Predictions of a model fitted to DFT for possibly hypothetical materials (not simulated directly)

## Al₆Ga₂CoCu₂Ir₃ (R-3m, No. 166)
ML-PBEsol results
formation energy: -0.56 eV/atom

## amorphous Mg47Zr36Ti17
ML-r²SCAN results
remark: a learned potential made the glass
density: 3.95 g/cm3

## strontium monoaluminate (SrAl₂O₄) (Ama2, No. 40)
ML-HSE06 results
static dielectric constant ε_0: 9.6

## (10-10)-oriented Cu₅GaO₃S surface (P-3m1, No. 164), from the bulk band edges
ML-r²SCAN results
E_vac − E_VBM: 5.06 eV

## Ca₃Sc₁₆Te₈Au₉ (Pmm2, No. 25)
ML-r²SCAN+D4 results
compression modulus: 73 GPa

## BaTi5 (Pnma)
ML-r²SCAN results
formation energy: 0.20 eV/atom

## crystalline ScZr/a-HfSiO₄ stack
ML-r²SCAN results
remark: a learned potential made the glass
unrelaxed work of separation: 3.53 J/m^2

## Hf₂TePd₄N₂O₂₀ (C2/m, No. 12), temperature: 300
ML-r²SCAN+rVV10 results
κ_L (avg., isotopically pure, 300 K, r2SCAN-BTE): 7.3 W/m-K

## SrNiCoF₆ (P-31c, No. 163)
ML-r²SCAN+U results
formation energy: -2.96 eV/atom

## gallium sesquiselenide (Ga₂Se₃) (Cc, No. 9), (1 0 -1) surface
ML-r²SCAN results
surface formation energy: 0.43 J/m^2

## LiRaYO₃ (Cmcm, No. 63)
ML-r²SCAN results
remark: without LO-TO splitting
highest-frequency Γ mode without LO–TO splitting: 616 cm^-1

## amorphous Se₀.₉₃Ga₀.₀₄Ge₀.₀₃
ML-r²SCAN+D3 results
remark: a learned potential made the glass
predicted bandgap energy with band tails omitted: 1.56 eV